Nb3S4 (11-20) [P63/m] deposited on AgCd2GaS4 (100) [Pmn21]; ML-r2SCAN+rVV10 with HSE06 band edges (remark: this method failed a lab check); Schottky barrier height for electrons 0.57 eV
TaRu (110) [P4/mmm] deposited on GeF2 (100) [P212121]; ML-r2SCAN+rVV10 with HSE06 band edges (remark: this method failed a lab check); Schottky barrier height for electrons 2.63 eV
V5Si3 (100) [I4/mcm] deposited on BN (0001) [P63/mmc]; ML-r2SCAN+rVV10 with HSE06 band edges (remark: this method failed a lab check); Schottky barrier height for electrons 1.81 eV
Ba3SnO (100) [Pm-3m] deposited on AlN (10-10) [P63mc]; ML-r2SCAN+rVV10 with HSE06 band edges (remark: this method failed a lab check); Schottky barrier height for electrons 2.59 eV
Ag (100) [Fm-3m] deposited on KYS2 (10-14) [R-3m]; ML-r2SCAN+rVV10 with HSE06 band edges (remark: this method failed a lab check); Schottky barrier height for electrons 0.81 eV
Sb2Te (0001) [P-3m1] deposited on SiSe2 (100) [Ibam]; ML-r2SCAN+rVV10 with HSE06 band edges (remark: this method failed a lab check); Schottky barrier height for electrons 0.70 eV
Ni3Si (100) [Pm-3m] deposited on Bi2GeO5 (110) [Cmc21]; ML-r2SCAN+rVV10 with HSE06 band edges (remark: this method failed a lab check); Schottky barrier height for electrons 0.91 eV
Pm-3m YAg(111) on Pmc21 AlGaN2(010) [wurtzite (10-10)], fit 3; ML-r2SCAN+rVV10 with HSE06 band edges (remark: this method failed a lab check); Schottky barrier height for electrons 1.91 eV
Fm-3m Au(111) on P-3m1 SnSe2(0001); ML-r2SCAN+rVV10 with HSE06 band edges (remark: this method failed a lab check); Schottky barrier height for electrons 0.12 eV
Hf2S (0001) [P63/mmc] deposited on FeP2 (010) [Pnnm]; ML-r2SCAN+rVV10 with HSE06 band edges (remark: this method failed a lab check); Schottky barrier height for electrons 0.32 eV
Nb3B2 (110) [P4/mbm] deposited on AlF3 (01-12) [R-3c]; ML-r2SCAN+rVV10 with HSE06 band edges (remark: this method failed a lab check); Schottky barrier height for electrons 2.96 eV
Cmce Ga(001) on Pnma MoO3(100); ML-r2SCAN+rVV10 with HSE06 band edges (remark: this method failed a lab check); Schottky barrier height for electrons 0.25 eV
TaIr3 (111) [Pm-3m] deposited on Pb2O3 (10-2) [P21/c]; ML-r2SCAN+rVV10 with HSE06 band edges (remark: this method failed a lab check); Schottky barrier height for electrons 0.50 eV
SrMg (111) [Pm-3m] deposited on Sb2Te3 (0001) [R-3m]; ML-r2SCAN+rVV10 with HSE06 band edges (remark: this method failed a lab check); Schottky barrier height for electrons -0.17 eV
CuTe (001) [Pmmn] deposited on PbTi3O7 (001) [P21/m]; ML-r2SCAN+rVV10 with HSE06 band edges (remark: this method failed a lab check); Schottky barrier height for electrons 1.38 eV
Au (100) [Fm-3m] deposited on Ba2ZnO3 (001) [C2/c]; ML-r2SCAN+rVV10 with HSE06 band edges (remark: this method failed a lab check); Schottky barrier height for electrons 2.38 eV